Predictions of a model fitted to DFT (not calculations).

With ML-r2SCAN+rVV10 with HSE06 band edges, we obtain for a vanadium substitutional on Ge in monoclinic GaBa2GeN (P21/m, No. 11) (remark: further charges may be stable) a transition level above valence band (0/-1) of 0.35 eV.

Calculations on a Nb substitutional on Sn in orthorhombic SnAu2BaS4 (C2221, No. 20) with ML-DD-RSH-CAM (remark: further charges may be stable) yield a transition level above valence band (0/-1) of 1.61 eV.

Calculations on Pb on Bi's site in Ca2BiF (P21/c) with ML-HSE06 (remark: further charges may be stable) yield a transition level above valence band (0/-1) of 0.43 eV.

With ML-HSE06, we obtain for Ti on Sb's site in KSb (P21/c) (remark: further charges may be stable) a transition level above valence band (0/-1) of 1.03 eV.

With ML-HSE06, we obtain for S on In's site in InRhS3 (I41/amd) (remark: further charges may be stable) a transition level above valence band (0/-1) of 1.02 eV.

Calculations on a Cl substitutional on S in tetragonal NbCu3S4 (I-4, No. 82) with ML-r2SCAN+rVV10 with HSE06 band edges (remark: further charges may be stable) yield a transition level above valence band (0/-1) of 2.23 eV.

With ML-HSE06, we obtain for a C substitutional on P in orthorhombic Zn2BeP6 (Pna21, No. 33) (remark: further charges may be stable) a transition level above valence band (0/-1) of 0.21 eV.

Calculations on F vacancy in Ag3Sn2ClF6 (R-3c) with ML-DD-RSH-CAM (remark: further charges may be stable) yield a transition level above valence band (0/-1) of 3.24 eV.